This document contains no calculations or measurements, only machine-learned estimates of what each named method would give. Some random noise has been added.

Density functional theory with surrogate HSE puts the binding energy E_b for neutral defects (energy released on pairing) for the Pd_Ge–In_Ge complex in zinc-blende SiGe (F-43m, no. 216, modeled as an ordered alloy) at about 0.0 eV.
Note that the surrogate HSE E_bind (positive if bound) for neutral pair from neutral constituents for a Cd–Al defect pair (Cd(Ge)–Al(i)) in diamond-cubic Ge is about 2.06 eV.
Method: surrogate HSE; property: incremental binding energy (separate cluster and interstitial minus the combined complex, all neutral); structure: the complex formed when an interstitial Li atom joins a vacancy whose nearest neighbours include one Sn in diamond-cubic Ge (Fd-3m); value: about 1.6 eV.
The surrogate HSE value of the binding energy for neutral pair from neutral constituents (isolated defects minus complex) for Se on Ge's site next to interstitial Na in zinc-blende SiGe (F-43m, an ordered alloy) is 0.3 eV.
The segregation energy (minimum dopant energy over interface sites minus its energy within the semiconductor) obtained with surrogate r²SCAN for a single Pd interstitial located at the Si(100)/Hf₃Si₂ boundary (remark: an idealized interface) is -1.6 eV.
Turning to Mg occupying one W site paired with an adsorbed Fe atom at nearest-neighbour distance in single-layer WSe₂, the surrogate HSE pair binding strength (energy by which the neutral pair lies below its separate neutral constituents) amounts to 2.51 eV.
Estimated binding energy E$_{b}$ (> 0 is attractive) for neutral defects for Cl on Si's site next to interstitial Pt in diamond cubic Si (Fd-3m) (surrogate HSE): 2.5 eV.
The entry for Zn on the Ge sublattice at the Ge(110) face beneath a layer of NiSi₂ (fluorite type) (remark: an idealized interface) records the surrogate r²SCAN solute segregation energy (energy with the dopant at its preferred interface site less that with it in the semiconductor) as -0.9 eV.
Turning to Ag(111) on LiAlO₂(100) (γ-LiAlO2 type) with H at an areal density of 4.7 nm^-2 trapped beneath the film (remark: not checked against measurements), the surrogate r²SCAN work of separation (relaxed, with the impurity staying on whichever surface gives the lower energy) amounts to 0.2 J m⁻².
The entry for the hafnium–vacancy complex (Hf_Si–Va_C) in 4H-silicon carbide (P6₃mc) records the surrogate HSE binding energy Eb (neutral pair from neutral constituents, energy cost of separating the pair) as 2.2 eV.
